ML-r2SCAN+rVV10 gives amorphous Nb76In24 oxide (remark: a learned potential made the glass) a gravimetric density of 4.80 g/cm³.
ML-r2SCAN+rVV10 predicts that a-Si0.79Hf0.21O0.858N0.761 (remark: a learned potential made the glass) has a gravimetric density of 4.26 g/cm³.
ML-r2SCAN+rVV10 gives a-(In2O3)0.46(SnO2)0.365(GeO2)0.175 (remark: a learned potential made the glass) a gravimetric density of 6.55 g/cm³.
ML-DFT (r2SCAN) predicts that Y56Ti44 amorphous alloy (at.%) (remark: a learned potential made the glass) has a gravimetric density of 4.50 g/cm³.
ML-r2SCAN+rVV10 gives a-(La2O3)0.802(Li2O)0.085(SiO2)0.113 (remark: a learned potential made the glass) a gravimetric density of 5.94 g/cm³.
ML-r2SCAN+rVV10 predicts that a-(SiO2)0.86(HfO2)0.14 (remark: a learned potential made the glass) has a gravimetric density of 3.00 g/cm³.
ML-DFT (r2SCAN) predicts that amorphous Mo73B23P4 (remark: a learned potential made the glass) has a gravimetric density of 9.04 g/cm³.
ML-r2SCAN+rVV10 gives a-(Al2O3)0.673(B2O3)0.196(BaO)0.131 (remark: a learned potential made the glass) a gravimetric density of 3.14 g/cm³.